- Cu1 Lu1 O2 (space group Pnma): ML-r²SCAN C$_{11}$ 210 GPa
- Fe6 Ga1 Rh5 (space group Immm): ML-r²SCAN reflectivity for light of wavelength 450 nm 57.1 %
- Br1 Cu1 Er1 O6 Te2 (space group P2$_1$/c): ML-r²SCAN shifted to the HSE06 gap RI (long-wavelength limit) 1.98
- Ca1 La4 O1 S6 (space group Cm): ML-r²SCAN C$_{11}$ 108 GPa
- Mn3In2Ga3 (space group Cmcm): ML-r²SCAN quasi-static Q$_{LSPR}$ (−ε$_1$/ε$_2$) at 633 nm 0.17
- B4 H16 Ti1 (space group P$\bar{4}$3m): ML-r²SCAN+rVV10 density 1.31 g/cm³
- Ca2 S4 Sn1 Sr1 (space group P2/m): ML-r²SCAN+rVV10 predicted band gap with SOC 2.12 eV
- Al1 S5 Sr2 Y1 (space group P$\bar{1}$), temperature: 300 K: ML-r²SCAN median speed of heat-carrying phonons 2.47 km/s
- Al7 Mn5 Sn1 (space group P$\bar{1}$): ML-r²SCAN D(E$_F$) 0.424 per eV per atom
- LuScO2(O2) (space group Cm): ML-r²SCAN total IR intensity 4123 km/mol
- K2HfBr6 (space group P-31m): ML-r²SCAN+rVV10 shifted to the HSE06 gap direct-transition absorption coefficient α(589 nm) 0.0 per μm
- Bi1 La1 O6 Sr2 (space group R$\bar{3}$): ML-r²SCAN hole effective mass along the c axis 3.2 m_e
- Hf3 O12 Sc4 (space group P$\bar{1}$): ML-DD-r²SCANH with spin-orbit coupling excess of the smallest direct bandgap over the fundamental bandgap at the DD-r2SCANH level 0.042 eV
- Be3 Cd1 S4 (space group P$\bar{4}$3m), H in an interstitial position, Δμ at the growth limit of lowest defect ΔH$_f$: ML-r²SCAN with HSE06 band edges (remark: further charges may be stable) formation energy in the +1 charge state with the Fermi level at the valence band maximum 0.20 eV
- La2 P1 Pd4 Si3 (space group P4mm): ML-r²SCAN spectral width of the hyperbolic regime 0.000 eV
- Au1 Co2 Ga3 Mg3 (space group C2/m): ML-r²SCAN T$_{vis}$ of a 10 nm film 20.5 %